Within ML-DFT (r2SCAN), Y4CoNi14Bi4Au2 (space group R-3m) is found to have a universal anisotropy factor A<sub>U</sub> of 0.261.